| Crystal | Symmetry | Method | Electron effective mass [m_e] |
|---|---|---|---|
| CsCaCuCl4 | P21/m | ML-r2SCAN+rVV10 | 0.48 |